Approximate values from a learned model for known or invented materials (not calculations).

ML-r²SCAN+rVV10 run on K3Ca2US6 in C2/m finished: predicted E_gap = 1.6 eV